Estimates, from a fitted model

For each compound: ML-estimated Debye θ [kelvins]; ML-estimated volume per atom [Å³]; ML-estimated Youngs modulus [gigapascals]; ML-estimated formation enthalpy [eV/atom]
ZrHfVAsMn, 344 16.6 202 -0.65
Cd3PtSe5, 185 24 50.0 -0.50
BeS3Zn2, 408 17.8 105 -1.10
Ir0.58Ni0.036Se2Rh0.324, 232 19.0 109 -0.43
Cr0.18Mn0.82S, 305 19.0 67 -0.97
Na3DyV2O8, 398 14.0 82 -2.69
Ti2Ga4Co, 390 14.8 186 -0.48
orthorhombic MgAg₂SnSe₄ (space group I222), 176 27 35.8 -0.55